All values below are estimates from a machine-learned model of what the named method would give, not calculations or measurements. Some random noise has been added.

Evaluating the trap binding energy (last interstitial only, all species neutral, positive if trapped) for the complex formed when a single H interstitial joins a cluster of one Sn substituted next to a vacancy in silicon with ML-estimated HSE06 gives 2.19 eV.
The entry for one Na atom in an interstitial position added to the vacancy-centred P4V cluster in Ge (remark: all defects neutral) records the ML-estimated HSE06 stepwise interstitial binding energy as 2.71 eV.
Evaluating the total neutral-cluster binding energy for the dopant-decorated vacancy SBiV in germanium with ML-estimated HSE06 gives 4.2 eV.
Here the defect-pair binding energy for the 1NN complex of Cd occupying one Ge site with Na occupying one Si site in SiGe, ordered as zinc blende (the real alloy is random) (remark: all defects neutral) is given by ML-estimated HSE06 as about 1.5 eV.
For substitutional Be adjacent to one Ru atom in place of a host Si atom in Si, the pair dissociation energy (energy needed to split the neutral pair into isolated neutral defects) expected from ML-estimated HSE06 is 0.6 eV.
The ML-estimated HSE06 interstitial binding energy (relative to the existing neutral cluster and a distant neutral interstitial, positive if bound) for interstitial vanadium held at a vacancy whose nearest neighbours include two Bi in Si (Fd-3m) is 1.9 eV.
Density functional theory with ML-estimated HSE06 puts the defect-pair binding energy for the nearest-neighbour configuration of Ru at an interstitial site and Al at a site normally held by Ge in germanium (remark: all defects neutral) at about 1.29 eV.
Here the incremental interstitial binding energy for a single Ag interstitial attached to a single Se2V defect in Si (remark: all defects neutral) is given by ML-estimated HSE06 as 3.43 eV.
For the total binding energy (energy released on assembling the neutral cluster from isolated neutral defects) for a vacant site bordered by two In and two N in substitutional positions in Ge, the ML-estimated HSE06 value is 5.0 eV.
